# Surrogate-model predictions for possibly hypothetical materials

HfNBr (2L) was studied in ML-r²SCAN+rVV10 (remark: this method failed a lab check), where its work of separation equals 0.254 J/m².
Within ML-r²SCAN+rVV10, BiS$_2$ (2L) (remark: this method failed a lab check) is found to have a work of separation of 0.374 J/m².
(BrO)$_2$TeO$_4$ (2L) was studied in ML-r²SCAN+rVV10 (remark: this method failed a lab check), where its work of separation equals 0.318 J/m².
Within ML-r²SCAN+rVV10, bilayer RhPS4 (remark: this method failed a lab check) is found to have a work of separation of 0.267 J/m².
Within ML-r²SCAN+rVV10, Cr$_3$S$_4$ (2L) (remark: this method failed a lab check) is found to have a work of separation of 0.366 J/m².
bilayer AuFeTe4 was studied in ML-r²SCAN+rVV10 (remark: this method failed a lab check), where its work of separation equals 0.462 J/m².
Lu$_2$CCl$_2$ (2L) was studied in ML-r²SCAN+rVV10 (remark: this method failed a lab check), where its work of separation equals 0.236 J/m².
WSe$_2$ (2L) was studied in ML-r²SCAN+rVV10 (remark: this method failed a lab check), where its work of separation equals 0.350 J/m².
Nb$_3$GeSe$_6$ (2L) was studied in ML-r²SCAN+rVV10 (remark: this method failed a lab check), where its work of separation equals 0.372 J/m².
Within ML-r²SCAN+rVV10, MnSe$_2$ (2L) (remark: this method failed a lab check) is found to have a work of separation of 0.316 J/m².
GaSb$_2$S$_4$Cl (2L) was studied in ML-r²SCAN+rVV10 (remark: this method failed a lab check), where its work of separation equals 0.370 J/m².
Within ML-r²SCAN+rVV10, ReAg$_2$Br$_6$ (2L) (remark: this method failed a lab check) is found to have a work of separation of 0.241 J/m².
Within ML-r²SCAN+rVV10, HfSe$_3$ (2L) (remark: this method failed a lab check) is found to have a work of separation of 0.339 J/m².
VBr$_2$ (2L) was studied in ML-r²SCAN+rVV10 (remark: this method failed a lab check), where its work of separation equals 0.205 J/m².
TiVS$_4$ (2L) was studied in ML-r²SCAN+rVV10 (remark: this method failed a lab check), where its work of separation equals 0.345 J/m².
NaTi$_2$O$_4$(OH) (2L) was studied in ML-r²SCAN+rVV10 (remark: this method failed a lab check), where its work of separation equals 0.502 J/m².
bilayer La$_2$SiCl$_2$ (space group 166) was studied in ML-r²SCAN+rVV10 (remark: this method failed a lab check), where its work of separation equals 0.219 J/m².
Within ML-r²SCAN+rVV10, Ti$_2$PTe$_2$ (2L) (remark: this method failed a lab check) is found to have a work of separation of 0.371 J/m².
Within ML-r²SCAN+rVV10, Cu$_3$Se$_2$O$_6$Cl$_2$ (2L) (remark: this method failed a lab check) is found to have a work of separation of 0.270 J/m².
Ta$_2$Pd$_3$Te$_5$ (2L) was studied in ML-r²SCAN+rVV10 (remark: this method failed a lab check), where its work of separation equals 0.355 J/m².
HfZrS$_6$ (2L) was studied in ML-r²SCAN+rVV10 (remark: this method failed a lab check), where its work of separation equals 0.325 J/m².
Within ML-r²SCAN+rVV10, ScCuP$_2$Se$_6$ (2L) (remark: this method failed a lab check) is found to have a work of separation of 0.265 J/m².
ZrTeS (2L) was studied in ML-r²SCAN+rVV10 (remark: this method failed a lab check), where its work of separation equals 0.283 J/m².
Within ML-r²SCAN+rVV10, OSe (2L) (remark: this method failed a lab check) is found to have a work of separation of 0.308 J/m².